Approximate values: calculated results with some random noise added.

With the approximate r²SCAN with HSE06 band edges functional, the n-type SBH for a Zr₂Rh/Ge(110) Schottky junction (remark: this method failed its lab check) works out to -0.17 eV.
At the approximate r²SCAN+rVV10 with HSE06 band edges level, the n-type SBH for single-layer ZrSe₃ supported on WSi₂(110) (remark: the sheet didn't stay whole; this method failed a lab check: a barrier's change between two contacts, against spectra) is about 0.01 eV.
The value we adopt for the approximate r²SCAN+rVV10 with HSE06 band edges n-type SBH of hexagonal WN(0001) on top of trigonal SiO₂(011̄1) (remark: this method failed a lab check: a barrier's change between two metals on one substrate) is about 3.17 eV.
The n-type SBH that approximate r²SCAN with HSE06 band edges assigns to CoSn2 on H-terminated diamond(001) (remark: this method failed its lab check) is about 5.1 eV.
For a NiB/β-Ga₂O₃(100) Schottky junction (remark: this method failed its lab check), the approximate r²SCAN with HSE06 band edges n-type SBH is about -0.03 eV.
Using approximate r²SCAN with HSE06 band edges, we find that the n-type SBH for a TiSi₂/Si(111) Schottky junction (remark: this method failed its lab check) is about 0.13 eV.
Entry for YAg on CdTe(001) (remark: this method failed its lab check): approximate r²SCAN with HSE06 band edges n-type SBH = 0.34 eV.
As for a PdCu/4H-SiC(0001̄) Schottky junction (remark: this method failed its lab check), the n-type SBH with approximate r²SCAN with HSE06 band edges comes out at about 1.9 eV.
Entry for a VNi₂Ga/GaN(0001̄) Schottky junction (remark: this method failed its lab check): approximate r²SCAN with HSE06 band edges n-type SBH = 0.96 eV.
Q: What is the approximate r²SCAN with HSE06 band edges n-type SBH for Yb on AlGaSb2(001) (remark: this method failed a lab check: a barrier's change between two contacts on one III–V crystal; this method failed a lab check: a barrier's change between two nitrides or other such compounds on Si or Ge)? A: -0.02 eV.
At the approximate r²SCAN+rVV10 with HSE06 band edges level, the n-type SBH for TaN(101̄1) [P6̄m2] on top of monoclinic Y₂S₃(101̄) (remark: this method failed a lab check: a barrier's change between two metals on one substrate) is about 0.36 eV.
The approximate r²SCAN with HSE06 band edges number for the n-type SBH of a La₅Si₃/Si(100) Schottky junction, with Se segregated at the interface (remark: this method failed its lab check) is about 0.25 eV.
When Au(111) on an AlN(101̄0) substrate is treated with approximate r²SCAN+rVV10 with HSE06 band edges, the n-type SBH is about 3.59 eV.
Q: What is the approximate r²SCAN with HSE06 band edges n-type SBH for a HfMo₂/6H-SiC(0001̄) Schottky junction (remark: this method failed its lab check)? A: about 1.15 eV.
Q: What is the approximate r²SCAN with HSE06 band edges n-type SBH for Zr2Rh on Si(110) (remark: this method failed its lab check)? A: about 0.6 eV.
